Surrogate-model predictions

estimated HSE06 run on cubic BN in F-43m, no. 216, missing B atom paired with F at an interstitial site (v_B–F_i) finished: binding energy (positive if they attract) (v_B(0) + F_i(0) → v_B–F_i(0)) = 4.33 eV
surrogate HSE06 run on 2H-MoS2 in P63/mmc, K on Mo's site next to W on Mo's site finished: binding energy (positive if they attract) (K_Mo(-1) + W_Mo(0) → K_Mo–W_Mo(-1)) = 0.16 eV
estimated HSE06 run on theta-Al2O3, C-on-O substitution paired with a F-on-O substitution (CO–FO) finished: binding energy (positive if they attract) (C_O(-2) + F_O(+1) → C_O–F_O(-1)) = 2.02 eV
surrogate HSE06 run on zircon-type HfSiO4, Ga-on-Hf substitution paired with a N-on-O substitution (GaHf–NO) finished: binding energy (positive if they attract) (Ga_Hf(-1) + N_O(+2) → Ga_Hf–N_O(+1)) = 1.97 eV
ML-predicted HSE06 run on alpha-quartz SiO2, Zr-on-Si substitution paired with vanadium at an interstitial site finished: binding energy (positive if they attract) (Zr_Si(0) + vanadium_i(+2) → Zr_Si–vanadium_i(+2)) = 0.3 eV
ML-estimated HSE06 run on bixbyite In2O3 in Ia-3, no. 206, Ga-on-In substitution paired with vanadium at an interstitial site finished: binding energy (positive if they attract) (Ga_In(0) + vanadium_i(+3) → Ga_In–vanadium_i(+3)) = 0.55 eV
ML-HSE06 run on baddeleyite (ZrO2), C-on-Zr substitution paired with Mn at an interstitial site (C_Zr–Mn_i) finished: binding energy (positive if they attract) (C_Zr(0) + Mn_i(0) → C_Zr–Mn_i(0)) = 2.17 eV
ML-predicted HSE06 run on GaAs, Si-on-Ga substitution paired with Cr at an interstitial site (Si_Ga–Cr_i) finished: binding energy (positive if they attract) (Si_Ga(+1) + Cr_i(0) → Si_Ga–Cr_i(+1)) = 0.2 eV
ML-HSE06 run on anatase TiO2 in I41/amd, no. 141, Ga-on-Ti substitution paired with a Sn-on-Ti substitution (GaTi–SnTi) finished: binding energy (positive if they attract) (between neutral defects) = 0.06 eV
ML-estimated HSE06 run on Si, substitutional Ge dopant paired with a substitutional Re dopant (GeSi–ReSi) finished: binding energy (positive if they attract) (Ge_Si(0) + Re_Si(0) → Ge_Si–Re_Si(0)) = 0.02 eV
surrogate HSE06 run on monoclinic HfO2 in P21/c, no. 14, Mn-on-Hf substitution paired with the O self-interstitial (Mn_Hf–O_i) finished: binding energy (positive if they attract) (between neutral defects) = 0.51 eV
ML-HSE06 run on AlN, Si-on-Al substitution paired with a Zn-on-Al substitution (SiAl–ZnAl) finished: binding energy (positive if they attract) (Si_Al(+1) + Zn_Al(0) → Si_Al–Zn_Al(+1)) = 0.16 eV
ML-HSE06 run on ZnO, Nb-on-Zn substitution paired with a Ta-on-Zn substitution (NbZn–TaZn) finished: binding energy (positive if they attract) (Fermi level at the conduction band's bottom) = -0.24 eV
estimated HSE06 run on MgO, Ca-on-Mg substitution paired with F at an interstitial site (Ca_Mg–F_i) finished: binding energy (positive if they attract) (Ca_Mg(0) + F_i(+1) → Ca_Mg–F_i(+1)) = 0.49 eV
estimated HSE06 run on rutile GeO2, Ti-on-Ge substitution paired with Li at an interstitial site (Ti_Ge–Li_i) finished: binding energy (positive if they attract) (Ti_Ge(0) + Li_i(+1) → Ti_Ge–Li_i(+1)) = 0.07 eV
surrogate HSE06 run on GaN, C-on-Ga substitution paired with a K-on-Ga substitution (CGa–KGa) finished: binding energy (positive if they attract) (between neutral defects) = 4.14 eV
ML-predicted HSE06 run on rutile SnO2 in P42/mnm, S on O's site next to Sc on Sn's site finished: binding energy (positive if they attract) (S_O(0) + Sc_Sn(-1) → S_O–Sc_Sn(-1)) = 0.13 eV
ML-estimated HSE06 run on cubic CaF2, O-on-F substitution paired with a W-on-Ca substitution (OF–WCa) finished: binding energy (positive if they attract) (between neutral defects) = 3.87 eV
estimated HSE06 run on 2H-WS2 in P63/mmc, no. 194, As-on-W substitution paired with a Nb-on-W substitution (AsW–NbW) finished: binding energy (positive if they attract) (As_W(-1) + Nb_W(-1) → As_W–Nb_W(-2)) = -0.53 eV
ML-HSE06 run on β-Ga2O3 in C2/m, Lu on Ga's site next to Mg on Ga's site finished: binding energy (positive if they attract) (Lu_Ga(0) + Mg_Ga(-1) → Lu_Ga–Mg_Ga(-1)) = 0.04 eV
surrogate HSE06 run on InP, Re-on-In substitution paired with Ni at an interstitial site (Re_In–Ni_i) finished: binding energy (positive if they attract) (Re_In(0) + Ni_i(0) → Re_In–Ni_i(0)) = 0.32 eV
ML-predicted HSE06 run on tetragonal SrTiO3 in I4/mcm, Ca on Sr's site next to N on O's site finished: binding energy (positive if they attract) (between neutral defects) = -0.13 eV
surrogate HSE06 run on Ge, substitutional Cl dopant paired with C at an interstitial site (Cl_Ge–C_i) finished: binding energy (positive if they attract) (between neutral defects) = 2.35 eV
ML-HSE06 run on cuprite (Cu2O), Co at an interstitial site paired with F at an interstitial site (Co_i–F_i) finished: binding energy (positive if they attract) (Co_i(+2) + F_i(-1) → Co_i–F_i(+1)) = 1.45 eV
estimated HSE06 run on 4H-SiC in P63mc, no. 186, Sc-on-Si substitution paired with vanadium at an interstitial site finished: binding energy (positive if they attract) (Sc_Si(-1) + vanadium_i(+2) → Sc_Si–vanadium_i(+1)) = 1.6 eV
estimated HSE06 run on cubic C in Fd-3m, no. 227, Cu at an interstitial site paired with Fe at an interstitial site (Cu_i–Fe_i) finished: binding energy (positive if they attract) (Cu_i(0) + Fe_i(0) → Cu_i–Fe_i(0)) = 2.15 eV
ML-estimated HSE06 run on hexagonal La2O3 in P-3m1, no. 164, Hf-on-La substitution paired with N at an interstitial site (Hf_La–N_i) finished: binding energy (positive if they attract) (Hf_La(-1) + N_i(-1) → Hf_La–N_i(-2)) = 0.62 eV
ML-HSE06 run on monoclinic InGaZnO4 in P2/m, no. 10, Sc-on-Ga substitution paired with an Y-on-Ga substitution (ScGa–YGa), an ordered alloy finished: binding energy (positive if they attract) (Sc_Ga(0) + Y_Ga(0) → Sc_Ga–Y_Ga(0)) = 0.05 eV
ML-estimated HSE06 run on zinc-blende SiGe in F-43m, Ag on Ge's site next to As on Ge's site, an ordered alloy finished: binding energy (positive if they attract) (Ag_Ge(-1) + As_Ge(+1) → Ag_Ge–As_Ge(0)) = 0.53 eV
estimated HSE06 run on rhombohedral LaAlO3 in R-3c, no. 167, Sn-on-Al substitution paired with a Zn-on-Al substitution (SnAl–ZnAl) finished: binding energy (positive if they attract) (Sn_Al(+1) + Zn_Al(-1) → Sn_Al–Zn_Al(0)) = 0.23 eV
surrogate HSE06 run on monoclinic HfZrO4 in Pc, no. 7, F at an interstitial site paired with the Hf self-interstitial (F_i–Hf_i), an ordered alloy finished: binding energy (positive if they attract) (F_i(-1) + Hf_i(-1) → F_i–Hf_i(-2)) = 0.28 eV
ML-HSE06 run on beta-Si3N4 in P63/m, Ga on Si's site next to Zn on Si's site finished: binding energy (positive if they attract) (Ga_Si(0) + Zn_Si(0) → Ga_Si–Zn_Si(0)) = 0.39 eV